LiSbB2O6 (10-2) surface [P21/c] | ML-DFT (r2SCAN) | surface energy per unit area 0.79 J m⁻²
AgCs3 (30-34) surface [P63/mcm] | ML-DFT (r2SCAN) | surface energy per unit area 0.07 J m⁻²